At the ML-r2SCAN+rVV10 with HSE06 band edges level, a copper(100) (Fm-3m)/strontium sulfide (100) (Fm-3m) stack (remark: this method failed a lab check) shows an electron barrier of 0.79 eV.
According to ML-r2SCAN meta-GGA, TiPbO4 in I41md (temperature: 300) has a mean lattice thermal conductivity with one isotope of each element at 300 K by the Boltzmann equation in r2SCAN of 4.2 W/(m K).